formula; space group; case; method; remark; result
Pb3Nb gate electrode on a-HfO2; -; -; ML-r2SCAN; "a learned potential made the glass; this method failed a lab check"; effective work function (EWF) 4.13 eV
GaTe; C2/m, no. 12; tellurium-site niobium (NbTe), at the allowed chemical potentials that minimize its formation energy; ML-r2SCAN+rVV10 with HSE06 band edges; further charges may be stable; midgap formation energy 2.96 eV